Estimates for ideal, clean interfaces

With estimated r2SCAN+rVV10, we obtain for a cubic MgPd(100)/tetragonal MgF2(110) stack (remark: this method failed a lab check: work of separation) a separation work of 0.9 J/m².

Calculations on a tetragonal Nb5Te4(100)/scheelite-type CaWO4(112) stack with estimated r2SCAN+rVV10 (remark: this method failed a lab check: work of separation) yield a separation work of 0.4 J/m².

Calculations on a tetragonal TiH2(101)/trigonal CaCd2Sb2(0001) stack with estimated r2SCAN+rVV10 (remark: this method failed a lab check: work of separation) yield a separation work of 0.9 J/m².

Calculations on P4/nmm InBi(102) on Pnna BiNbO4(010) with estimated r2SCAN+rVV10 (remark: this method failed a lab check: work of separation) yield a separation work of 0.5 J/m².

Calculations on a M-GdNbO4(010)/trigonal MgO2H2(0001) stack with estimated r2SCAN+rVV10 yield a separation work of 0.4 J/m².

With estimated r2SCAN+rVV10, we obtain for an orthorhombic perovskite BaTiO3(010)/monoclinic Bi2In4S9(001) stack a separation work of 1 J/m².

With estimated r2SCAN+rVV10, we obtain for a hexagonal TaB2(10-11)/orthorhombic CuSe2(101) stack a separation work of 1.6 J/m².

Calculations on a body-centered cubic Nb(111)/orthorhombic LaRh(010) stack with estimated r2SCAN+rVV10 yield a separation work of 2.5 J/m².

With estimated r2SCAN+rVV10, we obtain for the CrB-structured YSi(111)–TiAl(101) interface (remark: this method has passed no lab check, and failed one on pairs that react) an ideal work of separation (W_sep) of 2.4 J/m².

Calculations on I4/mcm Ta2B(001) on P4/nmm CaHI(001) with estimated r2SCAN+rVV10 (remark: this method failed a lab check: work of separation) yield a separation work of 0.4 J/m².

Calculations on a hexagonal Cr2AlC(0001)/hexagonal MoP(10-11) stack with estimated r2SCAN+rVV10 yield a separation work of 4.9 J/m².

With estimated r2SCAN+rVV10, we obtain for a fcc Cu(100)/orthorhombic ScGe(111) stack a separation work of 2.4 J/m².

Calculations on a body-centered cubic W(110)/hexagonal ZrNi3(10-10) stack with estimated r2SCAN+rVV10 yield a separation work of 5.1 J/m².

With estimated r2SCAN+rVV10, we obtain for Pmmn Ag3Sn(100) on Fm-3m Cu(100) a separation work of 2.5 J/m².

With estimated r2SCAN+rVV10, we obtain for a monoclinic Cu6Sn5(001)/WC-type ZrTe(10-11) stack a separation work of 1.9 J/m².

With estimated r2SCAN+rVV10, we obtain for a rutile-type IrO2(100)/orthorhombic Bi2GeO5(100) stack (remark: this method failed a lab check: work of separation) a separation work of 2.7 J/m².